Estimates from a network trained on simulations for possibly hypothetical materials (not first-principles results).

Ca2GdP3Ru2O15 [Pm] was studied in ML-DFT (r2SCAN), where its width of the largest phonon bandgap equals 182 cm⁻¹.